* V2AlC (0001) (P6_3/mmc)/Ge (100) (Fd-3m): ML-r²SCAN+rVV10 with HSE06 band edges (remark: this method failed a lab check) electron barrier 0.60 eV
* Fm-3m NiSi2(110) on R-3m KErS2(10-14), fit 2: ML-r²SCAN+rVV10 with HSE06 band edges (remark: this method failed a lab check; 4f levels left out) electron barrier 1.31 eV
* TiN (100) (Fm-3m)/AlF3 (11-20) (R-3c), lattice match 2: ML-r²SCAN+rVV10 with HSE06 band edges (remark: this method failed a lab check) electron barrier 1.88 eV
* Cmcm YGe(010) on P-4m2 AlGaAs2(100) [zincblende (110)]: ML-r²SCAN+rVV10 with HSE06 band edges (remark: this method failed a lab check) electron barrier 1.07 eV